At the ML-r2SCAN meta-GGA level, a-Ta86P14 (remark: a learned potential made the glass) shows a density (d) of 15.16 g cm⁻³. At the ML-r²SCAN with HSE06 band edges level, Cu2Sb on c-BN(110) (remark: this method failed a lab check) shows an electron Schottky barrier of 2.54 eV.